Machine-learning estimates, not calculations

| crystal | space group | system | theory | remark | result |
|---|---|---|---|---|---|
| 4H-SiC | - | Cl on Si's site next to Te on Si's site | surrogate HSE06 | shallow levels aren't counted | +1/0 level, VBM-referenced 2.29 eV |
| m-HfO2 | - | Ca_Hf-Mo_Hf complex | ML-predicted HSE06 | shallow levels aren't counted | location of ε(-2/-3) above the valence band edge 5.07 eV |
| α-Al2O3 | R-3c | C_Al-Li_Al complex | ML-HSE06 | shallow levels aren't counted | E(+1/0) − E_VBM 1.21 eV |
| zinc-blende SiGe | F-43m, No. 216 | vanadium interstitial defect adjacent to boron at the silicon position, alloy with ordered site occupancy | surrogate HSE06 hybrid DFT | shallow levels aren't counted | donor level (+/0) above Ev 0.63 eV |